Estimates, from a fitted model

ML-estimated lattice thermal conductivity [W/(m K)]
Nd0.85Fe3.95Rh0.05Sb12 (space group Im-3): 1.22
La0.89Fe4Sb11.419As0.601: 1.48
BaBi₂Zn₂: 1.54
Cu₀.₀₀₇Ag₀.₀₀₃Bi₂S₃: 0.99
FeIn₂S: 2.01
HfB4Ru3: 19.3
Hf₀.₉₂Sc₀.₀₈Cu₂Ge: 2.94
GaSbZr: 5.8
GeRh₂Ti: 5.9
MoTe₀.₁₄Se₁.₈₆: 15.5
Mg17SnB2Rh9: 2.81
Sn₀.₁₅Pb₀.₈₅S: 0.82
Ca₂EuSb₂: 2.12
As₂IrTe: 7.6
NiSb₃: 3.68
Ag₃GeSi₇: 4.13
rhombohedral Cu₀.₀₁Bi₁.₉₄Pb₀.₀₆Te₂Se (space group R3̄m): 0.80
tetragonal Ag₂CdSnTe₄ (space group I4̄2m): 0.84
Tl2SI: 0.56
Pt₂TiZn: 3.29
Br₂₀FeK₆Pt₃: 0.379
Pt₀.₉₉Rh₀.₀₁As₂: 19.0
AgAsNi: 1.32
CeRbZr3Sn3S11: 0.96
Ta₀.₈₁CoSb₀.₅Sn₀.₅: 3.69
BrSb₂Te: 0.76
ordered GeTe₀.₅S₀.₅: 1.20
Yb₀.₉₄Fe₃.₉₅Sb₁₂.₀₇Os₀.₀₅: 1.23
Dy0.94Fe3.6Mn0.4Sb12.07: 1.18
tetragonal CuIn₀.₂Al₀.₈Te₂ (space group I4̄2d): 4.17
Sn₀.₈₁₃₄Ba₀.₀₁₆₆V₀.₁₅₅S₂: 2.44
Rb0.9Cs0.1CeTe4: 0.99